Surrogate-model predictions

ML-predicted HSE06 gives Nb on Al's site next to Zn on Al's site in rhombohedral LaAlO3 (R-3c) (remark: shallow levels aren't counted) a (2+/+) CTL below the CBM of 4.96 eV.

ML-estimated HSE06 gives Mg on Si's site next to interstitial Cu in α-quartz SiO2 (P3221) (remark: shallow levels aren't counted) a (−/3−) CTL below the CBM of 0.29 eV.

ML-HSE06 gives the tungsten-vacancy pair (W_Hf–V_O) in monoclinic ordered Hf₀.₅Zr₀.₅O₂ (No. 7) (ordered alloy phase) (remark: shallow levels aren't counted) a (2−/4−) CTL below the CBM of 0.58 eV.

ML-HSE06 gives the silver-aluminum pair (Ag_C–Al_Si) in zinc-blende SiC (remark: shallow levels aren't counted) a (2+/+) CTL below the CBM of 2.08 eV.

estimated HSE06 predicts that the germanium-copper pair (Ge_In–Cuᵢ) in bixbyite In₂O₃ (No. 206) (remark: shallow levels aren't counted) has a (3+/2+) CTL below the CBM of 1.49 eV.

ML-predicted HSE06 predicts that the indium-vacancy pair (In_Hf–V_Hf) in baddeleyite-type HfO₂ (remark: shallow levels aren't counted) has a (3−/5−) CTL below the CBM of 3.25 eV.

surrogate HSE06 predicts that the fluorine-iodine pair (F_O–I_O) in monoclinic Ga₂O₃ (remark: shallow levels aren't counted) has a (4+/3+) CTL below the CBM of 3.91 eV.

ML-estimated HSE06 gives the copper-tin pair (Cu_Al–Sn_Al) in sapphire (Al₂O₃) (remark: shallow levels aren't counted) a (0/−) CTL below the CBM of 4.7 eV.

ML-predicted HSE06 gives the carbon-carbon pair (C_O–C_O) in wurtzite ZnO (remark: shallow levels aren't counted) a (+/0) CTL below the CBM of 0.8 eV.

surrogate HSE06 gives Ti on Ga's site next to interstitial Cu in zinc-blende GaAs (F-43m) (remark: shallow levels aren't counted) a (+/−) CTL below the CBM of 0.07 eV.